Wherever a method is named below, the value is a machine-learned estimate of what it would give, not a calculation or measurement. Some random noise has been added.

What does ML-predicted r2SCAN give for the film-substrate work of separation (including relaxation, with the impurity remaining on the surface where it is more stable) of Pt3Sn(111) on rock salt-type TiC(001) with Cl at 2.1 atoms per nm² where the two meet (remark: not checked against measurements)? 0.8 J/m².
Property: relaxed separation work; system: the Ag(001)/C40-type TaSi2(11-21) junction incorporating an amount of Mg equivalent to 1/2 ML (remark: not checked against measurements); ML-predicted r2SCAN value: about 1.7 J/m2.
In this work, the separation energy per unit area (after relaxation, impurity kept on the side that minimizes the energy) for the Sc(0001)/ζ-Fe2N-type W2C(111) interface after the addition of S impurities at 6.1e14 cm⁻² (remark: this method has passed no lab check, and failed one on pairs that react) at the ML-predicted r2SCAN+rVV10 level is 3.38 J/m2.
In the case of Sn(100) deposited over H at an areal density of 9.2 nm^-2 on ZrO2(001) (tetragonal zirconia structure) (remark: not checked against measurements), the relaxed adhesion energy (work per area to split the interface, minimized over which surface keeps the impurity) from ML-predicted r2SCAN is about 0.0 J/m2.
This section concerns the Cr(110)/VSi-ended V3Si(001) (A15 structure) interface after the addition of 4.6e14 atoms/cm² of C (remark: not checked against measurements), whose relaxed interfacial work of separation in ML-predicted r2SCAN is 4.4 J/m2.
For Hf-ended SrHfO3(101) (orthorhombic perovskite structure) covered first with 1.5 atoms of O per square nanometre and then with Sn(100) (remark: this method failed a lab check: a work of adhesion's change between two substrates), we find the ML-predicted r2SCAN+rVV10 relaxed work of separation (cost per unit area of detaching the film, with the impurity on the more favourable face) to be 0.9 J/m².
The value we adopt for the ML-predicted r2SCAN+rVV10 relaxed work of separation of RuAl(110) in contact with NbB(111) (CrB structure) across an interface containing N at 4.9 atoms per nm² (remark: this method has passed no lab check, and failed one on pairs that react) is 3.67 J/m².
System: Au(001) bonded to Ta2B(101) (CuAl2 structure) with 1/2 ML of B in between (remark: not checked against measurements); functional: ML-predicted r2SCAN; impurity-modified work of separation: 2.6 J/m².
